Rough figures, taken from calculations and perturbed at random

{"compound": "wurtzite AlN", "space_group": "P63mc", "system": "Be on Al's site next to Ca on Al's site", "method": "approximate HSE06", "binding energy (positive if they attract) (Be_Al(0) + Ca_Al(0) → Be_Al–Ca_Al(0)) [eV]": 0.88}
{"compound": "gallium antimonide (GaSb)", "system": "Ga vacancy defect adjacent to Zn replacing Ga", "method": "approximate HSE06", "binding energy (positive if they attract) (Zn_Ga(-1) + v_Ga(-2) → Zn_Ga–v_Ga(-3)) [eV]": -0.45}
{"compound": "hafnia (HfO2)", "space_group": "Pca21", "system": "F replacing O adjacent to C replacing O", "method": "approximate HSE06", "binding energy (positive if they attract) (C_O(-2) + F_O(+1) → C_O–F_O(-1)) [eV]": 0.27}
{"compound": "beta-gallium(III) oxide", "space_group": "C2/m", "system": "N replacing O adjacent to In replacing Ga", "method": "approximate HSE06", "binding energy (positive if they attract) (In_Ga(0) + N_O(-1) → In_Ga–N_O(-1)) [eV]": -0.54}
{"compound": "c-indium(III) oxide", "system": "Ti replacing In adjacent to Hf replacing In", "method": "approximate HSE06", "binding energy (positive if they attract) (Hf_In(+1) + Ti_In(+1) → Hf_In–Ti_In(+2)) [eV]": -0.61}
{"compound": "silicon (Si)", "system": "interstitial C atom adjacent to an Au substitutional", "method": "approximate HSE06", "remark": "Au_Si–C_i can rearrange into a lower defect", "binding energy (positive if they attract) (Au_Si(-1) + C_i(-1) → Au_Si–C_i(-2)) [eV]": 1.57}
{"compound": "alpha-quartz silica", "system": "Sn replacing Si adjacent to P replacing Si", "method": "approximate HSE06", "remark": "the host may rearrange around P_Si–Sn_Si(-1)", "binding energy (positive if they attract) (P_Si(-1) + Sn_Si(0) → P_Si–Sn_Si(-1)) [eV]": 2.12}
{"compound": "ordered Hf0.5Zr0.5O2", "space_group": "Pc", "system": "interstitial H atom adjacent to W replacing Hf, ordered alloy structure", "method": "approximate HSE06", "binding energy (positive if they attract) (Fermi level at mid-gap) [eV]": -0.17}